Estimates for ideal, clean interfaces

* 413 MAX phase AlTi₄N₃(0001) grown on TiAl3-type NbGa₃(112): ML-estimated r2SCAN+rVV10 work of separation (WoS) 4.05 J m-2